* Cr [Im-3m], dilute Ga solute: ML-r²SCAN heat of solution with respect to the pure elemental solute -0.15 eV
* Ca2 O4 Pd1 [Pbam], vanadium substitutional on Ca: ML-HSE06 (remark: further charges may be stable) (0/+) thermodynamic transition level above the valence band edge 1.46 eV
* B4 Cr1 Mg1 [I-4m2]: ML-r²SCAN electron-phonon resistivity at 300 K 24.4 μΩ cm
* MgPtO3 [P4122]: ML-r²SCAN effective hole mass 3.3 m_0
* Os(0001)–wurtzite-type ZnO(10−10) interface: ML-r2SCAN+rVV10 (remark: this method failed a lab check) ideal work of separation 1.87 J/m^2
* junction between SrSnO₃ and Sr₀.₅Ba₀.₅TiO₃ on NaTaO₃(001): an ML model of a dielectric-dependent hybrid + spin-orbit coupling (remark: this method failed a lab check) valence-band edge of SrSnO₃ above that of Ba₀.₅Sr₀.₅TiO₃ -1.08 eV
* N4 W1 Zn3 [Pmn2₁], Zn vacancy hopping, ion charge: 2, path: the easiest: ML-HSE06 on a learned potential's paths migration energy barrier 1.20 eV
* In0.6875Ga0.3125As/AlAs on In0.625Al0.375As(001): ML-HSE06 + spin-orbit coupling (remark: this method failed a lab check) conduction-band edge of AlAs above that of In₀.₆₈₇₅Ga₀.₃₁₂₅As 0.74 eV
* Cu1 In2 W3 Zn12 [Cm], (210)-oriented surface: ML-r²SCAN work function φ 4.34 eV
* amorphous Y47B35La18 oxide: ML-r²SCAN (remark: a learned potential made the glass) dielectric constant κ (static) 15.4
* Gd2 I12 K3 Na3 [R-3m], (20-25)-oriented surface: ML-r²SCAN valence band maximum below the vacuum level 6.05 eV
* V(110) on In2O3(01−12) (corundum structure): ML-r2SCAN+rVV10 with HSE06 band edges n-type SBH -0.67 eV
* Al1 C1 Ga1 Ru3 [Pmmn]: ML-r²SCAN ω_p 3.74 eV
* Cr2C [R-3m], (01-15) surface: ML-r²SCAN surface formation energy 2.17 J/m^2
* amorphous SiSbSe (atomic ratio Si:Sb:Se = 18:18:64): ML-r2SCAN+D3 (remark: a learned potential made the glass) ΔE_form -0.31 eV atom⁻¹
* ZrGeO₄(001) deposited on LaTe(100): ML-r2SCAN+rVV10 (remark: this method failed a lab check) ideal work of separation 1.29 J/m^2
* O6 Sm1 Sr2 Ta1 [Fm-3m]: ML-r²SCAN formation energy per atom -3.35 eV atom⁻¹
* Al [Im-3m], dilute Te solute: ML-r²SCAN heat of solution with respect to the pure elemental solute 1.74 eV
* Hf1 S1 [P6₃/mmc]: ML-HSE06 estimated band gap E_g 0.00 eV
* junction between SrTiO₃ and PbTi₀.₇₅Sn₀.₂₅O₃ on SrTiO₃(001): an ML model of a dielectric-dependent hybrid + spin-orbit coupling (remark: this method failed a lab check) valence-band edge of SrTiO₃ above that of PbSn₀.₂₅Ti₀.₇₅O₃ -0.81 eV
* Ti4P3 on diamond(111): ML-r2SCAN with HSE06 band edges (remark: this method failed a lab check) n-type SBH 4.06 eV
* RbGdSe2 [R-3m], Gd and Rb on each other's sites, charge: 0: ML-r2SCAN+rVV10 energy cost of swapping two nearby atoms 2.70 eV
* amorphous Al–Si–Y–La–O (17.5 at.% Al, 13.4 at.% Si, 3.7 at.% Y, 2.6 at.% La and 62.7 at.% O): ML-r²SCAN (remark: a learned potential made the glass) ΔE_form -3.17 eV atom⁻¹
* Co4 Ir2 Li3 Te12 [I4/mmm]: ML-r²SCAN bulk elastic modulus 64 GPa
* LiF(100)/BaWO₄(001) interface: ML-r2SCAN+rVV10 with HSE06 band edges valence-band edge of LiF above that of BaWO₄ -1.46 eV
* Sb [R-3m], dilute Te impurity: ML-r2SCAN+rVV10 heat of solution with respect to the pure elemental solute -0.04 eV
* amorphous Mo51N35Ti14: ML-r²SCAN (remark: a learned potential made the glass; the modulus is about 15% above a fully relaxed glass's) Young's modulus of elasticity 214 GPa
* Lu2 O5 Zr1 [Cmcm], Mn substitutional on Lu, at the chemical potential limit most favorable to the defect: ML-r2SCAN with HSE06 band edges (remark: further charges may be stable) formation energy for E_F in the middle of the band gap 0.82 eV
* Er1 H1 Mo1 O4 [C2/m], Co substitutional on Er: ML-HSE06 (remark: further charges may be stable; 4f levels left out) (-/0) thermodynamic transition level above the valence band edge 1.00 eV
* Ni₃B(010) deposited on Cu(111), coincidence cell 2: ML-r2SCAN+rVV10 (remark: this method failed a lab check) ideal work of separation 3.98 J/m^2
* Ba11 Ga12 Ir12 Pd1 [R3m]: ML-r²SCAN bulk elastic modulus 58 GPa
* Mg1 O6 Si1 Te1 [Pnc2]: ML-DD-RSH-CAM with spin-orbit coupling estimated band gap E_g 6.32 eV